BaCuP (P-6m2), (0001) surface
functional: ML-r2SCAN+rVV10
VBM depth below vacuum: 1.71 eV

C11H20N2O (P21/c), (001) surface
functional: ML-r2SCAN
VBM depth below vacuum: 4.78 eV

monoclinic Lu2Ti4O11 (C2/c, no. 15), (001) facet
functional: ML-r2SCAN
VBM depth below vacuum: 6.95 eV

orthorhombic MgSi2Se5 (Cmcm, no. 63), (111) facet
functional: ML-r2SCAN+rVV10
VBM depth below vacuum: 5.85 eV

tetragonal HfVO4 (I41/a, no. 88), (112) facet
functional: ML-r2SCAN
VBM depth below vacuum: 5.10 eV

trigonal CsScP2S6 (P312, no. 149), (2-1-12) facet
functional: ML-r2SCAN+rVV10
VBM depth below vacuum: 5.74 eV

monoclinic Bi3GaO7 (P21, no. 4), (10-2) facet
functional: ML-r2SCAN+U
VBM depth below vacuum: 5.65 eV

monoclinic K2MnAs2O6 (P21, no. 4), (001) facet
functional: ML-r2SCAN+U
VBM depth below vacuum: 4.10 eV

Li2BeF4 (Pnma), (011) surface
functional: ML-r2SCAN+rVV10
VBM depth below vacuum: 8.73 eV

tetragonal LiHg2GaO4 (I-42m, no. 121), (102) facet
functional: ML-r2SCAN
VBM depth below vacuum: 6.14 eV

MgAl2H8 (P-3m1), (0001) surface
functional: ML-r2SCAN
VBM depth below vacuum: 7.58 eV

Mg2Be3CN2 (P63/mmc), (10-13) surface
functional: ML-r2SCAN
VBM depth below vacuum: 3.25 eV

triclinic NiNd6TiO12 (P-1, no. 2), (221) facet
functional: ML-r2SCAN
remark: 4f levels left out
VBM depth below vacuum: 5.04 eV

rhombohedral Tl3PbIn3Br8 (R-3m, no. 166), (0001) facet
functional: ML-r2SCAN
VBM depth below vacuum: 5.31 eV

triclinic Ni7Rh2O10 (P-1, no. 2), (010) facet
functional: ML-r2SCAN+U
VBM depth below vacuum: 4.66 eV

triclinic PtIn2GeS5 (P-1, no. 2), (100) facet
functional: ML-r2SCAN+rVV10
VBM depth below vacuum: 5.82 eV

C30H41KO6Si (R3m), (13-41) surface
functional: ML-r2SCAN+rVV10
VBM depth below vacuum: 4.87 eV

NaSbTe2 (Cm), (010) surface
functional: ML-r2SCAN+rVV10
VBM depth below vacuum: 4.81 eV

PbTe3O7 (R-3), (10-14) surface
functional: ML-r2SCAN
VBM depth below vacuum: 5.72 eV

monoclinic MgC2 (C2/m, no. 12), (310) facet
functional: ML-r2SCAN
VBM depth below vacuum: 5.78 eV

trigonal Sr2Mg3S5 (P3, no. 143), (0001) facet
functional: ML-r2SCAN+rVV10
VBM depth below vacuum: 5.28 eV

rhombohedral Zn5TeS4 (R3m, no. 160), (11-20) facet
functional: ML-r2SCAN+rVV10
VBM depth below vacuum: 5.45 eV

monoclinic Ba2Sr2Au2O7 (P21/c, no. 14), (010) facet
functional: ML-r2SCAN+U
VBM depth below vacuum: 3.54 eV

orthorhombic NaCdVO4 (Cmcm, no. 63), (010) facet
functional: ML-r2SCAN+U
VBM depth below vacuum: 7.29 eV